# ML estimates for possibly hypothetical materials (not simulated directly)

When non-crystalline Al28C39H33 (1.766 g/cc) is calculated with ML-r²SCAN (remark: a learned potential made the glass), the static dielectric constant is 8.
We ran ML-r²SCAN on a neutral nitrogen vacancy in trigonal Ca4Hf3Sc2N6 (No. 147) (N-rich) and found that its defect formation energy is 4.4 eV.
When PbZr0.25Ti0.75O3/Sr0.5Ca0.5SnO3 on KTaO3(001) is calculated with an ML model of a dielectric-dependent hybrid + SOC (remark: this method failed a lab check), the VBM of the first layer relative to the second layer is 1.7 eV.
We ran ML-r²SCAN+rVV10 with HSE06 band edges on monolayer PbI2 on W(100) (remark: this method failed a lab check) and found that its Schottky barrier height for electrons is 1.2 eV.
We ran ML-r²SCAN with HSE06 band edges on the YS/InAs(100) interface (remark: this method failed a lab check) and found that its Schottky barrier height for electrons is -0.4 eV.
When C11H11CdN3O8 (P-1) is calculated with ML-r²SCAN+rVV10, the hole effective mass mp* is 11 m_0.
When monoclinic ScFeSr11 (No. 12) is calculated with ML-r²SCAN, the bare plasma frequency ωpl is 1.5 eV.
We ran ML-r²SCAN+rVV10 on non-crystalline 98SiO2·2B2O3 (remark: a learned potential made the glass) and found that its mass density ρm is 2.2 g/cm3.
When InGa3N4(010) [Cm] [wurtzite (11-20)]/Cu2ZnGeS4(001) [I-42m] is calculated with ML-r²SCAN+rVV10 with HSE06 band edges, the VBM of the film relative to the substrate is -0.2 eV.
When Zn0.75Mg0.25Se/ZnSe0.8125Te0.1875 on Ge(110) is calculated with ML-HSE06 + SOC (remark: this method failed a lab check), the CBM of the second layer relative to the first layer is 0.0 eV.
We ran ML-DD-RSH-CAM with spin-orbit coupling on Ta2IrPtGaSi (R3m) and found that its predicted electronic band gap is 1.3 eV.
We ran ML-HSE06 on a fluorine-for-selenium substitution in monoclinic BaSe2 (No. 15) (remark: further charges may be stable) and found that its charge-state transition level (0/+) referenced to the VBM is 0.5 eV.
When the ThO2(111) (fluorite type)–Au(001) interface is calculated with ML-r²SCAN+rVV10 with HSE06 band edges, the Schottky barrier height for electrons is 3.2 eV.
When Ba0.5Pb0.5Zr0.5Sn0.5O3/SrHfO3, pseudomorphic on CsTaO3(001) is calculated with an ML model of a dielectric-dependent hybrid + SOC (remark: this method failed a lab check), the VBM of the first layer relative to the second layer is 0.7 eV.
When non-crystalline 27.4Y2O3·48.4SiO2·24.2WO3 is calculated with ML-r²SCAN (remark: a learned potential made the glass), the predicted band gap Eg including band-tail states is 3.6 eV.
We ran ML-HSE06 + SOC on AlAs/SiGe (46.875% Ge), pseudomorphic on MgS(001) (remark: this method failed a lab check) and found that its CBM of the second layer relative to the first layer is -0.1 eV.
When a chromium-for-zirconium substitution in cubic Zr3N4 (No. 220) is calculated with ML-HSE06 (remark: further charges may be stable), the charge-state transition level (-/0) referenced to the VBM is 0.4 eV.
When non-crystalline 88SrO·12WO3 is calculated with ML-r²SCAN+rVV10 (remark: a learned potential made the glass), the E is 52 GPa.
We ran ML-r²SCAN+rVV10 on triclinic K3Rb3Ag4I10 (No. 2) and found that its CBM effective mass is 0.4 m_0.
We ran an ML model of a learned potential on amorphous Al43Si35Ho22 oxide and found that its ρ_mass is 3.5 g/cm3.
When orthorhombic Sr2VAs2H2S7O2 (No. 62) is calculated with ML-HSE06, the low-frequency dielectric constant is 9.
We ran ML-r²SCAN on tetragonal Ho2BaGe2 (No. 127) and found that its resistivity ρ at 300 K is 80 uOhm cm.
When CuNbS4 (P1) is calculated with ML-r²SCAN, the CBM effective mass is 1.1 m_0.
When non-crystalline 78.8ZrO2·21.2Al2O3 is calculated with ML-r²SCAN+rVV10 (remark: a learned potential made the glass), the mass density ρm is 4.8 g/cm3.
When hexagonal SiGePtO6 (No. 186) is calculated with ML-r²SCAN, the K0 is 245 GPa.
We ran ML-r²SCAN on La6NiRh2 (P21/c) and found that its predicted electronic band gap is 0.0 eV.
When a Nb2B3(010) [Cmcm]/SiO2(110) [I-42d] stack, fit 2 is calculated with ML-r²SCAN+rVV10 with HSE06 band edges (remark: this method failed a lab check), the Schottky barrier height for electrons is 3.0 eV.
We ran ML-r²SCAN on rhombohedral Zn3Rh3O8 (No. 166) and found that its bare plasma frequency ωpl is 1.0 eV.
We ran ML-r²SCAN on a (201) slab of triclinic Bi8Sc7GaO24 (No. 2) and found that its ionization potential is 5.6 eV.
We ran ML-HSE06 on SrMoO4 (R-3m) and found that its electronic dielectric constant is 3.1.
When HfGe2 on AlSb(001) is calculated with ML-r²SCAN, the interfacial energy per unit area (γ_int) is 0.7 J/m^2.
When YTiCu4Ir3Rh3 (P4/mmm) is calculated with ML-r²SCAN, the K0 is 207 GPa.